Rough figures, taken from calculations and perturbed at random

* diamond-cubic Ge, V_Ge defect as a nearest neighbour of an empty Ge lattice site: approximate HSE06 CBM-referenced depth of ε(-3/-4) 0.26 eV
* alpha-quartz GeO2, P on Ge's site next to interstitial H: approximate HSE06 (remark: the host may rearrange around P_Ge–H_i(0)) E_C − ε(+2/0) 1.64 eV
* zinc-blende GaAs, Sn on the Ga sublattice and one O atom in place of a host As atom side by side: approximate HSE06 depth of the +2/0 level below the CBM 1.04 eV
* cubic Sc2O3, Mg occupying one Sc site and the O monovacancy side by side: approximate HSE06 0/-1 thermodynamic level below the CBM 1.22 eV
* monoclinic Ga2O3, S_O-V_O pair: approximate HSE06 energy of the +4/+2 transition below the conduction band bottom 2.69 eV
* bixbyite Y2O3, 1NN complex of the V_O defect with Zr on the Y sublattice: approximate HSE06 transition level below conduction band (+2/+1) 2.73 eV
* polar orthorhombic HfO2, Mg in place of one Hf atom paired with Ta replacing a Hf atom: approximate HSE06 (remark: some electrons of Mg_Hf–Ta_Hf(-5) may be the host's own; Mg_Hf–Ta_Hf(-5) may not be converged) CBM-referenced depth of ε(-2/-5) 0.43 eV
* corundum (Al2O3), Ge_Al-Zn_Al pair: approximate HSE06 depth of the +2/+1 level below the CBM 7.8 eV
* cubic diamond (C), one Al atom in place of a host C atom with N on the C sublattice as its nearest neighbour: approximate HSE06 transition level below conduction band (0/-1) 0.56 eV
* rutile TiO2, nearest-neighbor pair of a Nb_Ti substitution and a F_O substitution: approximate HSE06 (remark: sensitive to the host's soft mode) distance of the +1/0 level below the conduction band 0.03 eV
* HfZrO4 (Pc), first-neighbour pair formed by the Si-on-Hf substitution and one W atom in place of a host Hf atom, an ordered alloy: approximate HSE06 depth of the +3/+2 level below the CBM 4.65 eV
* alpha-quartz SiO2, vacancy on the Si site: approximate HSE06 (remark: v_Si(-3) may not be converged; v_Si(-4) may not be converged) charge transition level (-3/-4) below the conduction band minimum 2.21 eV
* rock-salt MgO, nearest-neighbor pair of a Mg vacancy and substitutional N on the O sublattice: approximate HSE06 (remark: N_O–v_Mg can rearrange into a lower defect) ε(-2/-3) measured down from the conduction band edge 1.54 eV
* tetragonal SrTiO3, Na on Sr's site next to Sc on Ti's site: approximate HSE06 (remark: sensitive to the host's soft mode; the perfect host can distort, which the reference lacks; the host may rearrange around Na_Sr–Sc_Ti(0)) 0/-2 level below the conduction band minimum 2.87 eV
* zircon, ZrSiO4, N_O substitutional defect immediately neighbouring N at a site normally held by O: approximate HSE06 (remark: the host may rearrange around N_O–N_O(+3)) energy of the +3/+1 transition below the conduction band bottom 4.49 eV